| crystal | symmetry | case | method | remark | result |
|---|---|---|---|---|---|
| cubic Hg2Ru2O7 | Fd-3m | - | ML-r2SCAN | - | αV/3 at 300 K 8 ×10⁻⁶ K⁻¹ |
| glassy Te-Ge-Sb (40 at.% Ge and 17 at.% Sb, balance Te) | - | - | an ML model of a learned potential | - | density 5.6 g/cm³ |
| orthorhombic Y3O4Br | Cmcm | Se_Br | ML-HSE06 | further charges may be stable | (1-/0) level relative to the valence band maximum 2.0 eV |
| Ge4H5FO2 | C2/c | (001) surface | ML-r²SCAN+rVV10 | - | surface energy per unit area 0.2 J/m² |
| ScNi2Rh2 | P21/m | - | ML-r2SCAN | - | estimated band-gap energy 0.0 eV |
| Bi3BSeO9 | Pnma | - | ML-r2SCAN | - | electronic dielectric constant 5.1 |
| TaB2(0001) (P6/mmm) on top of BaTe3(001) (P-421m) | - | - | ML-r²SCAN+rVV10 with HSE06 band edges | this method failed a lab check | Schottky barrier to the conduction band 0.5 eV |
| cubic Ag6SnBr8 | Fm-3m | - | ML-HSE06 | - | estimated band-gap energy 1.9 eV |
| Mg-ended KMgF3(001)/Be(0001) interface | - | - | ML-r²SCAN+rVV10 with HSE06 band edges | - | Schottky barrier to the conduction band 5.6 eV |
| Ni(110)/monolayer MoSSe (S side down) | - | - | ML-r²SCAN+rVV10 with HSE06 band edges | this method failed a lab check | Schottky barrier to the conduction band 0.7 eV |
| monoclinic C6H12N2O6P2Zn2 | P21/c | (001) face, from the bulk band edges | ML-r²SCAN+rVV10 | - | VBM depth below vacuum 6.9 eV |
| InSb(110) (F-43m)/SiC(110) (F-43m) | - | - | ML-r²SCAN+rVV10 | this method failed a lab check | work of separation per unit area 1.5 J/m² |
| Ti2GaC(0001) (P63/mmc)/RbErO2(10-14) (R-3m) | - | - | ML-r²SCAN+rVV10 | this method failed a lab check | work of separation per unit area 1.4 J/m² |
| triclinic GeSi16Se15S16 | P1 | - | ML-HSE06+D3 | - | estimated band-gap energy 2.6 eV |
| hexagonal FeNb4O8 | P63/mmc | (0001) face | ML-r2SCAN | - | meta-GGA (r2SCAN) adsorption energy for *H -0.2 eV |
| GeTe(111) (Fm-3m)/MoO3(100) (Pnma) | - | - | ML-r²SCAN+rVV10 | this method failed a lab check | work of separation per unit area 0.4 J/m² |
| glassy B-P-O (cation ratio B:P = 97:3) | - | - | ML-r2SCAN | a learned potential made the glass | DC dielectric constant 3.7 |
| orthorhombic Cr2Se2S | Pna21 | - | ML-r²SCAN+rVV10 | - | electron effective mass m* 1.6 m0 |
| trigonal beryllium aluminate | P-3m1 | (0001) face | ML-r2SCAN | - | surface energy per unit area 1.6 J/m² |
| SrCa2Mg | P4mm | - | ML-r2SCAN | - | incompressibility 19 GPa |
| orthorhombic Ag2FeRhSe4 | Pmmm | (112) face | ML-r²SCAN+rVV10 | - | electron work function 5.3 eV |
| P4/mbm V3B2(110) on Fm-3m MnSe(100) | - | - | ML-r²SCAN+rVV10 | this method failed a lab check | work of separation per unit area 2.7 J/m² |
| LaInO3(010)/Cr(110) interface | - | - | ML-r²SCAN+rVV10 with HSE06 band edges | - | Schottky barrier to the conduction band 1.0 eV |
| MgHfSi2O7 | C2/m | - | ML-r2SCAN | - | incompressibility 145 GPa |
| NbSe2/monolayer MoSSe (Se side down) | - | - | ML-r²SCAN+rVV10 with HSE06 band edges | this method failed a lab check | Schottky barrier to the conduction band 1.7 eV |
| orthorhombic Sr3Pu3Mn2Ni7S17 | Cmcm | Ni vacancy (Va_Ni) diffusion, path: the easiest | ML-r²SCAN on a learned potential's paths | - | migration barrier 1.1 eV |
| trigonal Bi2SbTe3 | P-3m1 | neutral Va_Sb, Sb-rich limit | ML-r²SCAN+rVV10 | - | defect formation energy 1.0 eV |
| orthorhombic Ba2GaAlS5 | Cmc21 | Ga_Al | ML-DD-RSH-CAM | further charges may be stable | (0/1+) level relative to the valence band maximum 0.6 eV |
| Ga3TiO4 | Pm-3m | - | ML-r2SCAN | - | shear elastic modulus 33 GPa |
| TaTiN | Cm | - | ML-r2SCAN | - | formation energy per atom -1.2 eV per atom |
| Ti3C2Cl2/monolayer SnS2 | - | - | ML-r²SCAN+rVV10 with HSE06 band edges | this method failed a lab check | Schottky barrier to the conduction band 0.2 eV |
| InAs(110) (F-43m)/HfO2(001) (P42/nmc) stack | - | - | ML-r²SCAN+rVV10 with HSE06 band edges | - | barrier height for holes going from InAs to HfO2 3.6 eV |